Estimates, from a fitted model

Columns: ML-estimated band gap [electron-volts]; ML-estimated bulk modulus [GPa]
Zn2.97Ca0.03O2I2: 3.8, 34
Hg2C2Br1.9I0.1O: 2.8, 13
Cs2Na0.99Li0.01FeCl6: 2.3, 22
BaMnH9 (P6_3/mmc): 2.6, 27
RbVS4Ag2: 1.6, 28
Cd12Ge17(Ga4O29)2: 4.0, 140
CsCe2CuSe3.96S0.04: 1.6, 36
KDyTe3O8: 3.6, 38
YbMoS4Cl: 1.6, 32
Ag1.3Cs2Li0.7S4Ti (P42/mcm): 2.5, 24
Ce3AsS5Br2 (Cc): 2.3, 46
Cs2I5.9In0.1Sn0.89: 1.2, 10
NaGePO5 (Pna2_1): 6.0, 90
Al3Ag3SiS8: 3.2, 49
Ge0.2SSn0.8: 1.3, 35
Cd3N2: 0.41, 110
Cu3NiC4: 1.3, 130
Li3Eu3Ga4Si3S18: 2.5, 45
Pb0.9Sr0.1Te: 0.44, 41
Cs0.94Tl0.06NdZnTe3: 1.7, 20
NdCu3Se3: 1.1, 65
MgAlGaO4: 6.5, 190
Rb2WF6 (Fm-3m): 2.4, 25
Cd0.25Ca0.75O (Fm-3m): 4.2, 120